{"compound": "MoIr3–Cd2SeTe(001) interface", "method": "ML-r2SCAN with HSE06 band edges", "remark": "this method failed a lab check", "Φ_Bn [eV]": 0.2}